monoclinic TiHf$_{2}$S$_{6}$ in C2/m, No. 12, vanadium replacing Hf by ML-r2SCAN+rVV10 with HSE06 band edges (remark: further charges may be stable) -> acceptor level (1−/0) above E$_{v}$ 0.61 eV
ZnAs2 in P21/c, Sc on As's site by ML-DD-RSH-CAM (remark: further charges may be stable) -> acceptor level (1−/0) above E$_{v}$ 0.53 eV
Ag2ScInO4 in P-3m1, N on O's site by ML-DD-RSH-CAM (remark: further charges may be stable) -> acceptor level (1−/0) above E$_{v}$ 1.53 eV
monoclinic Ba$_{2}$Si$_{3}$O$_{8}$ (dibarium trisilicate) in P2$_{1}$, No. 4, Sr$_\text{Si}$ by ML-DFT-HSE06 (remark: further charges may be stable) -> acceptor level (1−/0) above E$_{v}$ 1.78 eV
ZnAl2P2S in P-1, Ni on Zn's site by ML-r2SCAN+rVV10 with HSE06 band edges (remark: further charges may be stable) -> acceptor level (1−/0) above E$_{v}$ 1.62 eV
Zn4Ga3Ag3Hg2Te12 in I-42m, V on Ga's site by ML-r2SCAN+rVV10 with HSE06 band edges (remark: further charges may be stable) -> acceptor level (1−/0) above E$_{v}$ 1.05 eV
C6H7NO2Se in Pc, H vacancy by ML-DFT-HSE06 (remark: further charges may be stable) -> acceptor level (1−/0) above E$_{v}$ 2.89 eV
monoclinic Sn$_{2}$MnBr$_{6}$ in C2/m, No. 12, V$_\text{Sn}$ by ML-r2SCAN+rVV10 with HSE06 band edges (remark: further charges may be stable) -> acceptor level (1−/0) above E$_{v}$ 0.68 eV
HfO2 in Pca21, Al on Hf's site by ML-PBE0 (remark: further charges may be stable) -> acceptor level (1−/0) above E$_{v}$ 1.33 eV
Cd7HgTe8 in F-43m, Te on Hg's site by ML-r2SCAN+rVV10 with HSE06 band edges (remark: further charges may be stable) -> acceptor level (1−/0) above E$_{v}$ 1.24 eV
orthorhombic Sc$_{2}$O$_{3}$ (scandium oxide) in Fddd, No. 70, N$_\text{O}$ by ML-r2SCAN with HSE06 band edges (remark: further charges may be stable) -> acceptor level (1−/0) above E$_{v}$ 1.99 eV
trigonal SnBiSbO$_{6}$ in P$\bar{3}$1c, No. 163, N$_\text{O}$ by ML-DD-RSH-CAM (remark: further charges may be stable) -> acceptor level (1−/0) above E$_{v}$ 1.85 eV
ZnGa4As4S in R3m, Au on Zn's site by ML-DFT-HSE06 (remark: further charges may be stable) -> acceptor level (1−/0) above E$_{v}$ 0.22 eV
Cu2MgGeTe4 in I-42m, Al on Ge's site by ML-DFT-HSE06 (remark: further charges may be stable) -> acceptor level (1−/0) above E$_{v}$ 0.04 eV
tetragonal ZnSiP$_{2}$ (zinc silicon phosphide) in I$\bar{4}$2d, No. 122, Li$_\text{Zn}$ by ML-DD-RSH-CAM (remark: further charges may be stable) -> acceptor level (1−/0) above E$_{v}$ 0.03 eV
In2Se2Te in I41md, Se vacancy by ML-r2SCAN+rVV10 with HSE06 band edges (remark: further charges may be stable) -> acceptor level (1−/0) above E$_{v}$ 1.74 eV
monoclinic SnAl$_{4}$Se$_{7}$ in Pc, No. 7, Cu$_\text{Al}$ by ML-DFT-HSE06 (remark: further charges may be stable) -> acceptor level (1−/0) above E$_{v}$ 0.67 eV
Al2SbAs in I-42d, F on Al's site by ML-DFT-HSE06 (remark: further charges may be stable) -> acceptor level (1−/0) above E$_{v}$ 0.83 eV
rhombohedral CuYO$_{2}$ in R$\bar{3}$m, No. 166, Zn$_\text{Cu}$ by ML-r2SCAN with HSE06 band edges (remark: further charges may be stable) -> acceptor level (1−/0) above E$_{v}$ 2.73 eV
cubic Lu$_{2}$Sn$_{2}$O$_{7}$ (lutetium stannate) in Fd$\bar{3}$m, No. 227, Al$_\text{Sn}$ by ML-r2SCAN with HSE06 band edges (remark: further charges may be stable) -> acceptor level (1−/0) above E$_{v}$ 0.96 eV
tetragonal InZn$_{2}$CuSe$_{4}$ in I$\bar{4}$2m, No. 121, Si$_\text{Se}$ by ML-DD-RSH-CAM (remark: further charges may be stable) -> acceptor level (1−/0) above E$_{v}$ 1.51 eV
orthorhombic Mg$_{4}$Se$_{3}$S in Pmn2$_{1}$, No. 31, Li$_\text{Mg}$ by ML-r2SCAN+rVV10 with HSE06 band edges (remark: further charges may be stable) -> acceptor level (1−/0) above E$_{v}$ 1.21 eV
rhombohedral HgSnB$_{2}$O$_{6}$ in R$\bar{3}$, No. 148, V$_\text{B}$ by ML-DFT-HSE06 (remark: further charges may be stable) -> acceptor level (1−/0) above E$_{v}$ 2.25 eV
monoclinic IrAg$_{2}$Ca$_{2}$O$_{6}$ in C2/m, No. 12, Ca$_\text{Ir}$ by ML-r2SCAN with HSE06 band edges (remark: further charges may be stable) -> acceptor level (1−/0) above E$_{v}$ 0.68 eV
monoclinic Ca$_{2}$SiO$_{4}$ (dicalcium silicate) in P2$_{1}$/c, No. 14, N$_\text{O}$ by ML-r2SCAN with HSE06 band edges (remark: further charges may be stable) -> acceptor level (1−/0) above E$_{v}$ 2.59 eV
orthorhombic Mg$_{8}$B$_{5}$N$_{10}$I in Imma, No. 74, Be$_\text{B}$ by ML-DFT-HSE06 (remark: further charges may be stable) -> acceptor level (1−/0) above E$_{v}$ 1.07 eV
tetragonal Zn$_{2}$OS in I$\bar{4}$2d, No. 122, Rh$_\text{Zn}$ by ML-DD-RSH-CAM (remark: further charges may be stable) -> acceptor level (1−/0) above E$_{v}$ 3.41 eV
triclinic ZrHf$_{3}$O$_{8}$ in P1, No. 1, Er$_\text{Hf}$ by ML-DD-RSH-CAM (remark: further charges may be stable; 4f levels left out) -> acceptor level (1−/0) above E$_{v}$ 1.34 eV
SrIF in C2/c, I vacancy by ML-DD-RSH-CAM (remark: further charges may be stable) -> acceptor level (1−/0) above E$_{v}$ 5.45 eV
tetragonal AgAlCl$_{4}$ (silver tetrachloroaluminate) in P$\bar{4}$2c, No. 112, Cl$_\text{i}$ by ML-DD-RSH-CAM (remark: further charges may be stable) -> acceptor level (1−/0) above E$_{v}$ 3.25 eV
monoclinic PdGeS$_{3}$ in C2/m, No. 12, H$_\text{i}$ by ML-DD-RSH-CAM (remark: further charges may be stable) -> acceptor level (1−/0) above E$_{v}$ 2.32 eV
rhombohedral Sb$_{4}$TeS$_{5}$ in R3, No. 146, V$_\text{Te}$ by ML-DD-RSH-CAM (remark: further charges may be stable) -> acceptor level (1−/0) above E$_{v}$ 1.17 eV